Machine-learning estimates, not calculations

A defect pair of a scandium substitutional on gallium and a native gallium interstitial in β-gallia was studied in ML-DFT-HSE06, where its association energy for (Sc_Ga–Ga_i)^••• formed from Sc_Ga^× + Ga_i^••• (positive means attraction) equals 0.37 eV.
Within ML-DFT-HSE06, Nb on Hf's site next to interstitial C in HfO2 (Pca21) is found to have an association energy for neutral pair from neutral constituents (positive means attraction) of 1.09 eV.